Estimates, from a fitted model

# ML-estimated formation enthalpy [eV/at.]; ML-estimated thermal conductivity [W/mK]
AuSCl7: -0.33, 0.9
NdTl3Br12: -0.98, 0.33
La5As3: -1.30, 4.0
Tb2Pt2O7: -2.23, 5.5
Dy2Ga: -0.56, 4.9
P0.999Ga0.001: -0.04, 29
Li2Sr (Fd-3m, No. 227): -0.02, 31
Ca2MgBr4Cl2: -2.32, 1.3
Mg0.3Zn0.7Se: -1.05, 4.2
RbAgS: -0.79, 0.8
Fe8NiO13: -1.67, 8
K2Zr3Fe3TeCl24: -1.60, 0.76
Sr7Li2Re2Se2S13: -1.63, 1.0
ErAs2: -1.02, 6.6
In3Ga3Sb4As2: -0.22, 4.8
Al2CuSb: -0.12, 48
La0.94Nd0.06H2.9: -0.61, 3.5
CsF2 (Fd-3m, No. 227): -2.01, 0.9
ErBrO: -3.28, 3.7
Ho2W4O11: -2.65, 3.9
Co3As: -0.14, 8
NaB6: -0.16, 35
Pt5Sb3: -0.40, 12
CaCe3O7: -3.66, 4.7